Cu2SiS3(010)/TaBO4(100) junction / ML-r2SCAN+rVV10 (remark: this method failed a lab check) / work of separation per unit area 0.9 J/m²
Si2Te3 in P-31m / ML-r2SCANh / estimated energy band gap 1.0 eV
μ-Ta6Co7 / ML-r2SCAN meta-GGA / bulk modulus K 224 GPa
Ti2V4C5(1 0 0) surface in Pmmn / ML-r2SCAN meta-GGA / energy of fluorine adsorption with the regularized-restored SCAN (r²SCAN) functional -1.8 eV
Sr3Pd2Sn9(0 1 1) surface in Immm / ML-r2SCAN+rVV10 / work function 3.8 eV
Na3Cu3O4 in C2 / ML-r2SCAN+U (remark: without LO-TO splitting) / highest Γ-point phonon frequency 602 cm-1
Zn0.6875Hg0.3125Se/Zn0.625Cd0.3125Mg0.0625Se heterojunction, strained to InP (001) / ML-HSE06 + spin-orbit coupling (remark: this method failed a lab check) / band offset VBM(Hg0.3125Zn0.6875Se) − VBM(Zn0.625Cd0.3125Mg0.0625Se) 0.2 eV
V2RhIr in Pmm2 / ML-r2SCAN meta-GGA / E_form -0.5 eV per atom
YMn2Al5(1 1 4) surface in I4/mmm / ML-r2SCAN meta-GGA / energy of hydrogen adsorption with the regularized-restored SCAN (r²SCAN) functional -0.7 eV
CaGa2SiAs4 in I-42m, one gallium and one arsenic atom with their lattice sites swapped, charge: 0 / ML-r2SCAN meta-GGA / close anti-site pair energy 1.6 eV
4H-SiC channel with an amorphous HfSnO4 dielectric / ML-r2SCAN with hybrid band edges (remark: a learned potential made the glass; this method failed a lab check) / band offset CBM(HfSnO4) − CBM(4H-SiC) -0.8 eV
Ta9V7In12C in R3m / ML-r2SCAN+rVV10 / estimated energy band gap 0.0 eV
SrLaPd2As2 in P-3m1 / ML-r2SCAN meta-GGA / bare plasma frequency ωpl 3.5 eV
In0.4375Ga0.5625As/In0.625Al0.375As0.4375P0.5625 on GaAs(001) / ML-HSE06 + spin-orbit coupling (remark: this method failed a lab check) / band offset VBM(In0.4375Ga0.5625As) − VBM(In0.625Al0.375As0.4375P0.5625) 0.5 eV
K3BiSb2Te6 in C2/m / ML-r2SCAN+rVV10 / effective mass of holes 0.9 m_0
Na4MnI6 in P4/mnc, point defect Va_I[0], I-rich / ML-r2SCAN+rVV10 / E_f 3.1 eV
Sn3(PO4)F3 in R3 / ML-r2SCAN meta-GGA / conduction-band effective mass 1.5 m_0
BaY2Sc in P4/mmm / ML-r2SCAN meta-GGA / estimated energy band gap 0.0 eV
NdTmO3 in R-3c, point defect H_i / an ML model of the study of a defect (r2SCAN, against HSE06's band edges, with one trapped carrier's self-interaction removed) (remark: further charges may be stable) / defect formation energy for a midgap Fermi level, minimized over the allowed atomic chemical potentials 1.2 eV
Si(111) contacted by PtSn, with Y segregated at the interface / ML-r2SCAN with HSE06 band edges (remark: this method failed a lab check) / Schottky barrier to the conduction band 0.5 eV
Ge3MoO6(1 1 1) surface in Ia-3, from the bulk band edges / ML-HSE06 hybrid DFT / ionization potential 5.6 eV
AgGaGe2P4 in I-4 / ML-HSE06+D3 / estimated energy band gap 1.4 eV
a-GeSbSeS (atomic ratio Ge:Sb:Se:S = 20:10:49:21) / ML-r2SCAN+D3 (remark: a learned potential made the glass) / E_form -0.2 eV per atom
Na2HF in R-3m / ML-r2SCAN meta-GGA / effective mass of holes 3 m_0
a-Ta–La–Y–Si–O (15.7 at.% Ta, 9.3 at.% La, 6.7 at.% Y, 1.7 at.% Si and 66.6 at.% O) / ML-r2SCAN+rVV10 (remark: a learned potential made the glass) / volumetric mass density 6.9 g/cm^3
β-In0.5Al1.5O3/β-Ga1.25Al0.75O3 heterojunction, strained to β-Al0.5In0.25Ga1.25O3 (001) / an ML model of a dielectric-dependent hybrid + spin-orbit coupling (remark: this method failed a lab check) / band offset CBM(β-Al0.75Ga1.25O3) − CBM(β-Al1.5In0.5O3) -0.2 eV
AlGaAs2(112) [zincblende (110)] deposited on MgS(100) / ML-r2SCAN+rVV10 with HSE06 band edges / band offset VBM(AlGaAs2) − VBM(MgS) 1.8 eV
Ag3AsSe4(0 1 0) surface in Pmn21 / ML-r2SCAN+rVV10 / ionization potential 5.4 eV
Ni2ZnAs2 in P63mc / ML-r2SCAN+rVV10 / bare plasma frequency ωpl 4.7 eV
amorphous As37Mo27Se36 / ML-r2SCAN+rVV10 (remark: a learned potential made the glass) / volumetric mass density 5.6 g/cm^3
Au2Pd3Ag3 in P63/mmc / ML-r2SCAN meta-GGA / bare plasma frequency ωpl 5.6 eV
crystalline Ta3Ni–amorphous ZrO2 interface, interfacial oxygen 2 nm⁻² / ML-r2SCAN meta-GGA (remark: a learned potential made the glass; this method failed a lab check) / effective workfunction Φ_eff 3.8 eV